Estimates, from a fitted model

Columns: ML-estimated band gap [eV]; ML-estimated Young's modulus [GPa]; ML-estimated formation enthalpy [eV/at.]
Ce3Ge7K3Se20 | 1.77 34 -1.0
Cd4Co0.005Ge0.4Si0.6S6 | 2.65 51 -0.75
AgInOS (space group Cc) | 1.83 59 -0.9
LaPGeO | 1.09 90 -1.9
In0.4Ga0.55As0.45P0.6 | 1.55 100 -0.41
Rb2Hg3Sn0.6Ge1.4O8 | 2.75 59 -1.4
InBi0.02Sb0.98 (space group F-43m) | 0.16 54 -0.14
PrAgSe2 | 1.58 63 -1.4